Estimates, from a fitted model

For each compound: ML-estimated average volume per atom [Å³ per atom]; ML-estimated bulk modulus [GPa]
hafnium arsenide Hf3As4 19.17 122
intermetallic Hg20K3 (space group Pm-3n) 26.2 23.7
strontium dysprosium cobalt oxide SrDy2CoO5 13.16 141
CuCa2TeO6 11.79 128
barium scandium selenide BaSc2Se4 25.7 58
scandium strontium selenide ScSr4Se8 27.4 42.9
Cu4H8Br3MoO2 13.28 25.5
potassium bismuth telluride KBiTe2 36.3 28.4
Bi2CoCr3V3O16 12.57 82
CaOsSi4 16.70 120
BiBS3 21.3 30.3
vanadium cobalt telluride VCoTe2 20.7 47.1
barium magnesium nickel hydride BaMgNiH4 12.82 43.6
LaOsVO 16.51 143
Sn3H2I2N2 22.8 22.7
Mo6Zn4H2S2O23 14.37 45.7
KLaSiS4 (space group Pnma) 25.5 27.7
Ni2Li2B12O21 8.81 114
NaK18Zn4WClO16 19.76 38.6
CVN2 9.76 155
magnesium selenide MgSe4 24.6 32.8
intermetallic HoSn2Cu2 19.85 85
Cs2SeN2O6 18.76 16.9
dysprosium thallium silver sulfide DyTlAg2S3 22.8 48.9